Calculated results with some random noise added

[approximate HSE06] 4H-SiC, Al on Si's site next to Be on Si's site (remark: Al_Si–Be_Si(+1) may not be converged; at or just beyond a band edge in HSE06): transition level above valence band (+1/0) = -0.27 eV
[approximate HSE06] zircon-type HfSiO4, nearest-neighbour pair of Si at a site normally held by Hf and one Al atom in place of a host Si atom (remark: Al_Si–Si_Hf(+1) can rearrange into a lower defect; Al_Si–Si_Hf can rearrange into a lower defect; the host may rearrange around Al_Si–Si_Hf(+1); the host may rearrange around Al_Si–Si_Hf(+2)): ε(+2/+1) − E_V = 0 eV
[approximate HSE06] HfZrO4 in Pc, single N atom replacing O in the first coordination shell of a vacancy on the O sublattice, an ordered alloy (remark: a level of N_O–v_O may be missing): transition level above valence band (-1/-2) = 5.43 eV
[approximate HSE06] rhombohedral LaAlO3 in R-3c, complex of Hf substituting for Al and Hf substituting for Al (remark: the host may rearrange around Hf_Al–Hf_Al(0); the host may rearrange around Hf_Al–Hf_Al(-1); at or just beyond a band edge in HSE06): 0/-1 ionization level above the VBM = 5.3 eV